ML estimates:

[ML-DFT (r2SCAN)] beta-KBiP₂Se₆: static dielectric constant = 15
[ML-r2SCAN and r2SCAN+rVV10] trigonal barium hydroxide (Ba(OH)₂) (P3̄m1): static dielectric constant = 10
[ML-r2SCAN and r2SCAN+rVV10] tetragonal KH₂IrBrCl₇ (I4̄m2): static dielectric constant = 6.4
[ML-DFT (r2SCAN)] tetragonal Zn₂Ga₄SiGeN₈ (I4̄2m): static dielectric constant = 10
[ML-r2SCAN+U and HSE06] tetragonal YHfWO₆ (P4₂nm): static dielectric constant = 31
[ML-DFT (r2SCAN)] Ag2SeS3 (Cc): static dielectric constant = 11
[ML-DFT (r2SCAN)] monoclinic Bi₁₀O₁₂(SO₄)₃ (C2): static dielectric constant = 32
[ML-DFT (r2SCAN)] orthorhombic CuHfSnO₅ (Cmc2₁): static dielectric constant = 14
[ML-DFT (r2SCAN)] CsPbVO4 (P21/m): static dielectric constant = 13
[ML-r2SCANh] triclinic Ca₅Si₃O₁₁ (P1̄): static dielectric constant = 10
[ML-r2SCAN and HSE06] orthorhombic Sr₄YBiF₁₄ (Ibam): static dielectric constant = 11
[ML-DFT (r2SCAN)] rhombohedral CsTlO₂ (R3̄m): static dielectric constant = 18
[ML-DFT (r2SCAN)] tetragonal Ac₄Al₃CrO₁₂ (P4/mmm): static dielectric constant = 26
[ML-r2SCAN+rVV10 and HSE06] triclinic La₂NBr₃ (P1̄): static dielectric constant = 12
[ML-DFT (r2SCAN)] trigonal LiCuAl₂O₄ (P3̄m1): static dielectric constant = 9
[ML-DFT (r2SCAN)] rhombohedral HgGa₄As₄O (R3m): static dielectric constant = 16
[ML-r2SCAN and r2SCAN+rVV10] monoclinic GdN₂F₃ (P2₁/m): static dielectric constant = 5.9
[ML-r2SCAN and HSE06] orthorhombic Eu₃InO₆ (Cmc2₁): static dielectric constant = 15
[ML-DFT (r2SCAN)] YIn3O6 (Pcca): static dielectric constant = 15
[ML-DFT (r2SCAN)] KRb2SiF7 (P4/mbm): static dielectric constant = 6.5
[ML-DFT (r2SCAN)] Sm3BO6 (Cmc21): static dielectric constant = 14
[ML-DFT (r2SCAN)] Li4BiScO6 (P-1): static dielectric constant = 21
[ML-r2SCAN0] cubic BaSr₂₆O₂₇ (Fm3̄m): static dielectric constant = 16
[ML-hybrid DFT (HSE06)] triclinic YTaSe₄ (P1̄): static dielectric constant = 16
[ML-DFT (r2SCAN)] trigonal yttrium oxysulfide (Y₂O₂S) (P3̄m1): static dielectric constant = 13
[ML-r2SCAN and r2SCAN+rVV10] hexagonal Ba₄OI₆ (P6₃mc): static dielectric constant = 8
[ML-hybrid DFT (HSE06)] rhombohedral SrCa₂TaAsO₈ (R3̄m): static dielectric constant = 31
[ML-r2SCAN and PBEsol+U] triclinic Cu₂InRuO₆ (P1̄): static dielectric constant = 23
[ML-r2SCAN and r2SCAN+rVV10] orthorhombic MgCd₂O₃ (Cmc2₁): static dielectric constant = 9
[ML-DFT (r2SCAN)] orthorhombic Y₄HfSnO₁₀ (Pmn2₁): static dielectric constant = 16
[ML-r2SCAN and HSE06] monoclinic FeMg₂O₃ (C2/m): static dielectric constant = 12
[ML-DFT (r2SCAN)] monoclinic RbSbP₂S₆ (P2₁): static dielectric constant = 12